# Properties predicted by machine learning for known or invented materials

crystal & method & remark & barrier height for electrons going from the first layer to the second layer [eV] \\
\hline
La0.5Bi0.5Ga0.25Sc0.75O3/KTaO3 on SrTiO3(001) & an ML model of a dielectric-dependent hybrid + spin-orbit coupling & this method failed a lab check & -1.09 \\
YInO3/Y0.5Bi0.5ScO3 on Y0.5Bi0.5Ga0.75Lu0.25O3(001) & an ML model of a dielectric-dependent hybrid + spin-orbit coupling & this method failed a lab check & -0.03 \\